Values estimated by a neural network for known or invented materials (not simulated directly)

We ran ML-r2SCAN on hexagonal CaGdAgF6 in P-6 and found that its mean electron mass is 0.7 electron masses.